orthorhombic Mg₃Al₂Zn₄Te₆Se₄ [C222, #21] was studied in ML-DFT (r2SCAN), where its ⟨ħω_LO⟩ equals 31.2 meV.